Estimated by a model fitted to DFT

## bcc Nb(110) on a hexagonal PtSb(101̄0) substrate
estimated r2SCAN+rVV10 results
ideal work of separation: 2.97 J/m2

## P213 CoSi(111) on Im-3m W(100)
estimated r2SCAN+rVV10 results
ideal work of separation: 5.32 J/m2

## monoclinic Ni₃Sn₄(001) on an oP₁₀-CrB₄(100) substrate
estimated r2SCAN+rVV10 results
ideal work of separation: 3.51 J/m2

## tetragonal TaP(101) on a hexagonal Nb₂AlC(0001) substrate
estimated r2SCAN+rVV10 results
ideal work of separation: 4.57 J/m2

## orthorhombic Cu₃Sn(001) on a trigonal MgBe₂N₂(101̄1) substrate
estimated r2SCAN+rVV10 results
remark: this method failed a lab check: work of separation
ideal work of separation: 0.77 J/m2

## β′-NbRu(111) on a bcc W(110) substrate
estimated r2SCAN+rVV10 results
ideal work of separation: 5.27 J/m2

## Fm-3m Cu(100) on I-42d ZnGeAs2(100)
estimated r2SCAN+rVV10 results
remark: this method failed a lab check: work of separation
ideal work of separation: 1.91 J/m2

## P6/mmm YGa2(10-11) on Pnma IrSi(010)
estimated r2SCAN+rVV10 results
ideal work of separation: 2.84 J/m2

## hexagonal WN(101̄0) on a β-ThCl₄(001) substrate
estimated r2SCAN+rVV10 results
remark: this method failed a lab check: work of separation
ideal work of separation: 0.33 J/m2

## β-YSF(101̄0) on a cubic CdS(100) substrate
estimated r2SCAN+rVV10 results
ideal work of separation: 0.38 J/m2

## cubic ThN(100) on an orthorhombic CaZrO₃(100) substrate
estimated r2SCAN+rVV10 results
remark: this method failed a lab check: work of separation
ideal work of separation: 1.33 J/m2

## R-3c LaAlO3(10-14) on F-43m ScPdSb(110)
estimated r2SCAN+rVV10 results
ideal work of separation: 1.4 J/m2

## P-6m2 MoC(10-10) on Fm-3m Co(100)
estimated r2SCAN+rVV10 results
ideal work of separation: 5.42 J/m2

## cubic YPo(100) on a tetragonal TaP(001) substrate
estimated r2SCAN+rVV10 results
ideal work of separation: 2.09 J/m2

## η′-Cu₆Sn₅(001) on an orthorhombic IrGe(011) substrate
estimated r2SCAN+rVV10 results
ideal work of separation: 2.35 J/m2

## orthorhombic CoB(110) on a hexagonal Zn(0001) substrate
estimated r2SCAN+rVV10 results
ideal work of separation: 2.91 J/m2

## α-Ti₃SiC₂(0001) on a tetragonal FePt(001) substrate
estimated r2SCAN+rVV10 results
ideal work of separation: 5.83 J/m2

## fcc Co(100) on a L12 NbRh₃(100) substrate
estimated r2SCAN+rVV10 results
ideal work of separation: 4.82 J/m2

## Td-WTe₂(001) on a hexagonal LaSeF(0001) substrate
estimated r2SCAN+rVV10 results
remark: this method failed a lab check: work of separation
ideal work of separation: 0.3 J/m2

## Fm-3m Au(110) on Pm-3m SrZrO3(100)
estimated r2SCAN+rVV10 results
remark: this method failed a lab check: work of separation
ideal work of separation: 1.3 J/m2

## cubic ScSe(100) on a tetragonal ZnGeP₂(110) substrate
estimated r2SCAN+rVV10 results
remark: this method failed a lab check: work of separation
ideal work of separation: 1.28 J/m2

## orthorhombic CrB(111) on a tetragonal ZnCN₂(100) substrate
estimated r2SCAN+rVV10 results
remark: this method failed a lab check: work of separation
ideal work of separation: 0.82 J/m2

## Pm-3m HfIr3(111) on P21/c MoO2(10-1)
estimated r2SCAN+rVV10 results
ideal work of separation: 2.92 J/m2

## hexagonal Tc(0001) on an AlB2-type ThNi₂(101̄1) substrate
estimated r2SCAN+rVV10 results
ideal work of separation: 3.72 J/m2